# Predictions of a model fitted to DFT (not first-principles results)

1. trigonal CoGeHfO6 in P-31c: ML-r2SCAN+U bulk modulus B0 213 GPa
2. CdSc2Te4 in Fd-3m, (331) surface, from the bulk band edges: ML-r2SCAN+rVV10 IP 5.13 eV
3. tetragonal MnPd4Al5 in P4/mmm: ML-r²SCAN plasma energy ħω_p 5.64 eV
4. hexagonal YZrCu2Ga2 in P-6m2: ML-r²SCAN plasma energy ħω_p 3.50 eV